| formula | symmetry | system | functional | remark | result |
|---|---|---|---|---|---|
| TaGd$_3$S$_7$ | P$\bar{4}$ | evaluated at temperature T = 300 K | ML-r2SCAN meta-GGA | - | isotopically pure lattice thermal conductivity 1.59 W m⁻¹ K⁻¹ |
| ScSr$_3$As$_3$ | Pnma | Sc$_{As}$, optimal growth conditions for forming the defect | ML-r2SCAN+rVV10 with HSE06 band edges | further charges may be stable | formation energy (E$_F$ = E$_g$/2) 2.57 eV |
| In$_9$Sc$_3$RbCs$_3$O$_{20}$ | P3 | - | ML-r2SCAN meta-GGA | - | shear modulus μ 35.5 GPa |
| film of orthorhombic IrGe(011) on rhombohedral Sr$_2$NI(10$\bar{1}$4) | - | - | ML-r2SCAN+rVV10 with HSE06 band edges | this method failed a lab check | electron barrier height 1.32 eV |